Estimated by a model fitted to DFT

With ML-HSE06, we obtain for As on N's site next to Mn on Al's site in wurtzite AlN (remark: shallow levels aren't counted) an energy of the 0/-1 transition above the valence band top of 3.01 eV.